Learned estimates of DFT results for possibly hypothetical materials (not calculations)

Calculations on 6H SiC(0001)B with a ZnCl<sub>2</sub>(010) overlayer with ML-r²SCAN+rVV10 with HSE06 band edges yield a conduction offset (film less substrate) of 0.64 eV.